Neural-network predictions (not calculations):

Task: estimate the ML-r2SCAN result for a neutral nitrogen-site vacancy in CuMg₆N₄ (space group P-3m1) (N-rich conditions).
Answer: E_form 1.92 eV

Task: estimate the ML-r2SCAN result for a neutral dysprosium-site vacancy in DyV₇O₁₉ (space group P-6c2) (Dy-rich conditions).
Answer: E_form 14.34 eV

Task: estimate the ML-r2SCAN+U result for a neutral oxygen-site vacancy in Ba₂MgNiO₅ (space group P-62m) (O-rich conditions).
Answer: E_form 1.31 eV

Q: What does ML-r2SCAN+rVV10 give for a neutral sulfur-site vacancy in Sc₅Zr₂S₈ (space group I4/mmm) (S-rich conditions)?
A: The E_form is 4.12 eV.

Q: What does ML-r2SCAN give for a neutral iron-site vacancy in CoFe₃Ti₄Te₄ (space group P-42m) (Fe-rich conditions)?
A: The E_form is 0.03 eV.

Q: What does ML-r2SCAN give for a neutral bismuth-site vacancy in Al₂BiAs (space group P1) (Bi-rich conditions)?
A: The E_form is 2.94 eV.

Q: What does ML-r2SCAN+rVV10 give for a neutral bromine-site vacancy in CsAuI₂Br (space group I4/mmm) (Br-rich conditions)?
A: The E_form is 1.68 eV.

Task: estimate the ML-r2SCAN result for a neutral nickel-site vacancy in LaY₂Ni₄Al₂ (space group C2/m) (Ni-rich conditions).
Answer: E_form 1.21 eV

Task: estimate the ML-r2SCAN result for a neutral oxygen-site vacancy in C₂O₂Cl₄ (space group P2₁/c) (O-rich conditions).
Answer: E_form 2.32 eV

Q: What does ML-r2SCAN give for a neutral O vacancy in Ba2FeWO8 (space group I-4) (O-rich)?
A: The E_form is 1.55 eV.

Task: estimate the ML-r2SCAN result for a neutral boron-site vacancy in InB₂Se₃ (space group C2/m) (B-rich conditions).
Answer: E_form 1.56 eV

Task: estimate the ML-r2SCAN result for a neutral boron-site vacancy in B₂TeSe₂ (space group I4₁md) (B-rich conditions).
Answer: E_form 1.48 eV

Q: What does ML-r2SCAN give for a neutral gallium-site vacancy in Ca₂Ga₂O₅ (space group Ima2) (Ga-rich conditions)?
A: The E_form is 7.57 eV.

Q: What does ML-r2SCAN+rVV10 give for a neutral bismuth-site vacancy in Tl₇Bi₅ (space group Cm) (Bi-rich conditions)?
A: The E_form is 0.52 eV.

Q: What does ML-r2SCAN give for a neutral oxygen-site vacancy in YTa₇O₁₉ (space group P-6c2) (O-rich conditions)?
A: The E_form is 4.85 eV.

Q: What does ML-r2SCAN give for a neutral boron-site vacancy in LaB₂ (space group P6/mmm) (B-rich conditions)?
A: The E_form is 1.34 eV.